ML estimates for real and hypothetical materials.

ML-r²SCAN gives hexagonal ordered PtIn₀.₅Al₀.₅ in P-6m2 an absorptive part of the interband relative permittivity at 1 eV of 13.4. ML-r²SCAN predicts that orthorhombic Al₅Co₆Zn in Cmmm has an absorptive part of the interband relative permittivity at 1 eV of 23.8.